Surrogate-model predictions

baddeleyite-type HfO2, complex of an interstitial copper atom and an oxygen interstitial by ML-HSE06 (remark: shallow levels aren't counted) → transition level (-3/-1) above Ev 5.25 eV
θ-Al2O3 (C2/m, #12), complex of aluminum-site phosphorus and an interstitial manganese atom by ML-predicted HSE06 (remark: shallow levels aren't counted) → double acceptor level (-2/-1) below Ec 0.56 eV
4H-SiC, complex of carbon-site oxygen and an interstitial beryllium atom by estimated HSE06 (remark: shallow levels aren't counted) → double donor level (+1/+2) above Ev 2.01 eV
ZrO2 (P42/nmc, #137), migration of the argon interstitial, tetragonal, neutral charge state by surrogate r2SCAN → migration barrier 1.43 eV